formula, space group, method, lowest principal unscreened plasma frequency [eV]
tetragonal MnFe₅Al₂, "P4/mmm, #123", ML-r²SCAN, 4.0